A fitted model's guesses for known or invented materials (not simulated directly).

[ML-r2SCAN+rVV10] trigonal RbNa2Au3Pt2 in P3, #143: estimated Eg^SOC = 0.00 eV
[ML-HSE06] tetragonal NaZnGaF6 in P42nm, #102: estimated Eg^SOC = 7.22 eV
[ML-HSE06] Ce2MnTiO6 in Pm: estimated Eg^SOC = 2.39 eV
[ML-HSE06] CaYInCl6 in P-31c: estimated Eg^SOC = 4.41 eV